Approximate values from a learned model:

Within ML-r²SCAN, amorphous Au56B18Si12P14 (remark: a learned potential made the glass; the modulus is about 15% above a fully relaxed glass's) is found to have a Young's modulus (Y) of 71 GPa. Within ML-r²SCAN, the (12-32) facet of Nd2O3 [R-3c] (remark: 4f levels left out) is found to have an ionization potential (IP) of 4.27 eV. Pd4InC3 [P63/mmc] was studied in ML-r²SCAN, quasi-harmonic to first order, where its direction-averaged linear expansion coefficient αL(300 K) computed with the r2SCAN functional equals 10.8 ×10⁻⁶ K⁻¹. Within ML-r²SCAN, the (010) surface of RbBiClF3 [Pbca] is found to have an ionization potential (IP) of 7.01 eV.